Q: What does ML-r2SCAN meta-GGA give for Au$_{3}$Mo deposited on amorphous HfO$_{2}$ (remark: a learned potential made the glass; this method failed a lab check)?
A: The EWF is 4.59 eV.

Task: estimate the ML-r2SCAN meta-GGA result for a single ruthenium impurity atom in alpha-aluminum.
Answer: heat of solution ΔH$_{sol}$ from the pure element -1.84 eV

Task: estimate the ML-r2SCAN meta-GGA result for cubic LiUS₂ in Fd-3m, no. 227.
Answer: G 31.5 GPa

Q: What does ML-r2SCAN with HSE06's shift give for glassy Si–Zr–Ba–O–N (27.5 at.% Si, 5.2 at.% Zr, 4.5 at.% Ba, 49 at.% O and 13.8 at.% N) (remark: a learned potential made the glass; this method failed a lab check)?
A: The estimated optical band gap (Tauc) is 4.47 eV.

Q: What does ML-r2SCAN+U give for K$_{3}$HfCuW$_{3}$F$_{24}$ in Cm, No. 8?
A: The m$_{e}$* is 16.6 m0.

Task: estimate the ML-r2SCAN meta-GGA result for Zr$_{2}$TiNi in P4mm, No. 99.
Answer: plasma energy 3.57 eV

Q: What does ML-r2SCAN meta-GGA give for TlNb$_{3}$Si$_{6}$ in P6$_{3}$22, No. 182?
A: The average linear thermal expansivity at T = 300 K is 9.5 10⁻⁶/K.

Task: estimate the ML model of a dielectric-dependent hybrid + spin-orbit coupling result for the junction between PbTiO$_{3}$ and K$_{0.5}$Na$_{0.5}$SbO$_{3}$ grown on CaHfO$_{3}$(001) (remark: this method failed a lab check).
Answer: barrier height for electrons going from PbTiO$_{3}$ to K$_{0.5}$Na$_{0.5}$SbO$_{3}$ -1.81 eV

Task: estimate the ML-r2SCAN meta-GGA result for Sr$_{2}$Pt$_{4}$Ga$_{3}$ in Cmce, No. 64.
Answer: plasma energy 3.34 eV

Task: estimate the ML-r2SCAN+rVV10 result for RbTlIn$_{2}$Se$_{4}$ in P4/nbm, No. 125 (remark: without LO-TO splitting).
Answer: maximum zone-center phonon frequency (no LO-TO splitting) 240 cm^-1

Task: estimate the ML-r2SCAN meta-GGA result for VAgAu$_{4}$ in I4/m, No. 87.
Answer: formation enthalpy -0.09 eV/atom

Q: What does ML-r2SCAN+rVV10 give for I41/amd TiO2(112) on Fd-3m ZnCr2O4(100) (remark: this method failed a lab check)?
A: The work of separation W$_{sep}$ is 2.99 J m⁻².